Estimates from a network trained on simulations for real and hypothetical materials

When crystalline SiWC2 on amorphous ZrO2 with 2 O/nm² between them is calculated with ML-r2SCAN (remark: a learned potential made the glass), the unrelaxed work of adhesion is 3.2 J/m^2.